Machine-learning estimates, not calculations

surrogate HSE06 gives the nearest-neighbour pair of B at a site normally held by C and one Li atom in place of a host Si atom in β-SiC a binding energy for B_C(+1) + Li_Si(+1) → B_C–Li_Si(+2) of 2.12 eV.
ML-estimated HSE06 gives an extra, interstitial Na atom beside Ag at an In site in bixbyite In2O3 a binding energy (positive if they attract) (Ag_In(0) + Na_i(+1) → Ag_In–Na_i(+1)) of 0.33 eV.
ML-HSE06 gives As on Ga's site next to Sn on Ga's site in zinc-blende GaAs (F-43m) a binding energy when E_F lies at the conduction band's bottom of 0.11 eV.
ML-estimated HSE06 predicts that the Y-on-Hf substitution in the first coordination shell of the P_Hf substitutional defect in hafnon (HfSiO4) has a neutral-state association energy of 5.1 eV.
estimated HSE06 predicts that Sr at a site normally held by Zn and the Cu_i defect on neighbouring sites in wurtzite ZnO (P63mc) has a binding energy for all-neutral constituents of 0.14 eV.
ML-predicted HSE06 predicts that a complex of an extra Na atom between lattice sites and an interstitial Cl atom at nearest-neighbour separation in diamond cubic Si (Fd-3m) has a defect-pair binding energy for Cl_i(+1) + Na_i(+1) → Cl_i–Na_i(+2) of -0.06 eV.
estimated HSE06 predicts that an I atom occupying an O site paired with Nb replacing a Hf atom in polar orthorhombic HfO2 (Pca21) has an energy lowering upon pairing, I_O(-1) + Nb_Hf(-3) → I_O–Nb_Hf(-4) of 1.25 eV.
ML-estimated HSE06 predicts that Li substituting for Ti and one As atom in place of a host O atom on neighbouring sites in anatase TiO2 has a Fermi-level-dependent binding energy at the host's own trapped hole's level of 0.57 eV.
ML-estimated HSE06 predicts that Ga on P's site next to Lu on In's site in zinc-blende InP has a binding energy evaluated at the valence band's top of 0.17 eV.
surrogate HSE06 predicts that a nearest-neighbor pair of Ge in place of one Al atom and Fe in place of one Al atom in corundum (Al2O3) has a charge-conserving binding energy for Fe_Al(+2) + Ge_Al(+1) → Fe_Al–Ge_Al(+3) of -0.96 eV.
surrogate HSE06 gives a complex of substitutional Be on the Zn sublattice and Ca on the Ga site in InGaZnO4 (P2/m) (an ordered alloy) a fixed-charge binding energy for Be_Zn(+1) + Ca_Ga(0) → Be_Zn–Ca_Ga(+1) of 0.65 eV.